Surrogate-model predictions

Crystal & Theory & Remark & Work of separation W_sep [J m-2] \\
\hline
PdCoO₂(0001) grown on K₂SnCl₆(100) & estimated r²SCAN+rVV10 & this method failed a lab check: work of separation & 0.74 \\
ZrB₁₂(110) grown on Ta₂C(0001) & estimated r²SCAN+rVV10 & - & 5.64 \\
Ni(001)/HfC(110) interface & estimated r²SCAN+rVV10 & this method has passed no lab check, and failed one on pairs that react & 4.67 \\
Pm-3m LaMg(100) on I-42d CaGeN2(001) & estimated r²SCAN+rVV10 & this method failed a lab check: work of separation & 2.99 \\
YCo₅(0001) grown on rhombohedral MoS₂(0001) & estimated r²SCAN+rVV10 & this method failed a lab check: work of separation & 1.7 \\
MnPd(001) grown on α-W(110) & estimated r²SCAN+rVV10 & - & 4.57 \\
Cu(110) grown on LaP(100) & estimated r²SCAN+rVV10 & this method failed a lab check: work of separation & 1.85 \\
OsSb₂(010) grown on AlN(10-10) & estimated r²SCAN+rVV10 & - & 1.27 \\
MgI₂(0001) grown on CaGe₂O₅(10-1) & estimated r²SCAN+rVV10 & - & 0.33 \\
AlGa₃N₄(010) [wurtzite (11-20)] grown on K₃P(10-10) & estimated r²SCAN+rVV10 & - & 0.77 \\
I-42d ZnCN2(100) on Pnma AlO2H(100) & estimated r²SCAN+rVV10 & - & 0.54 \\
Mo₂N(001) grown on InI(010) & estimated r²SCAN+rVV10 & this method failed a lab check: work of separation & 1.1 \\